Estimates, from a fitted model

For each compound: ML-estimated thermal conductivity [W m⁻¹ K⁻¹]; ML-estimated Debye temperature θ_D [K]; ML-estimated polycrystalline shear modulus [GPa]; ML-estimated bulk modulus B [GPa]
C3N | 36.4, 520, 35, 40.2
MnTe3P | 3.39, 161, 15, 28.4
Ga8InAs9 | 11.3, 324, 43, 71
Gd0.99Si0.01VO4 | 8.3, 400, 48, 125
NbGaS4 | 2.31, 271, 20, 33.1
Tl2Se5 | 0.52, 134, 9, 18.6
CdMo2S4 | 5.7, 288, 36, 111
RbNaSe | 1.27, 203, 11, 21.5
Na10Dy2MgGa2Ge6 | 0.92, 266, 18, 34.6
Co4DyAs2 | 4.91, 347, 64, 136
FeSe3F20 | 1.38, 184, 6.4, 13.0
Li2SiF6 | 3.92, 468, 28, 42.0
Zn2SO | 9.4, 367, 37, 102
Sr9GdP7S28 | 1.04, 264, 18, 36.6
B0.6Al0.4As | 74, 500, 74, 108
SmSeClO2.97S0.03 | 1.58, 262, 21, 49.2
SnAl2BaO6 | 3.54, 467, 61, 120
W0.04Mo0.96O2 | 14.0, 577, 100, 237
FeP4HO11.28C0.72 (space group P-1) | 2.60, 421, 26, 40.3
MgSnSb2 (space group I-42d) | 3.96, 218, 17, 43.6
MoAgIn2LiSe6 | 1.02, 188, 16, 35.2
Eu2Rh12Au7 | 20.9, 239, 59, 174
InGeO | 8.1, 281, 33, 67
V5Ti9Ge9 | 5.1, 463, 90, 144
PtSr2O4 | 2.85, 376, 56, 130
C9H8N1.8S0.2O | 3.65, 302, 6.4, 13.6
PdTa2O6 | 7.0, 426, 80, 211
AsCdNSn (space group I-42d) | 5.2, 260, 32, 81
MnSbS3 | 1.47, 244, 21, 35.9
CrRbSe2 | 1.82, 246, 28, 49.5
In5Gd3O12 (space group Ia-3d) | 5.8, 414, 67, 156
Cd2MgAs2 | 1.74, 231, 25, 56